Surrogate-model predictions

| Crystal | Theory | Remark | Work of separation W_sep [J/m^2] |
|---|---|---|---|
| I4/mmm Mn2Au(110) on F-43m GaAs(100) | ML-r2SCAN+rVV10 | this method failed a lab check: work of separation | 1.66 |
| Sb2S3 (100) [Pnma]/CdF2 (110) [Fm-3m] stack | ML-r2SCAN+rVV10 | - | 0.47 |
| Pm-3n Mo3Ge(100) on Fm-3m TbTe(100) | ML-r2SCAN+rVV10 | - | 1.96 |
| Mg4Nb2O9 (0001) [P-3c1]/MgTe (10-10) [P63mc] stack | ML-r2SCAN+rVV10 | - | 0.83 |
| SnSb2Te4 (0001) [R-3m]/Rb2TeCl6 (100) [Fm-3m] stack | ML-r2SCAN+rVV10 | - | 0.16 |
| SnO2 (100) [P42/mnm]/FeAs2 (010) [Pnnm] stack | ML-r2SCAN+rVV10 | - | 1.02 |
| YSi (111) [Cmcm]/Pd7Se2 (001) [P21/c] stack | ML-r2SCAN+rVV10 | - | 2.93 |
| TiB2 (10-11) [P6/mmm]/SrHg (100) [Pm-3m] stack | ML-r2SCAN+rVV10 | - | 1.99 |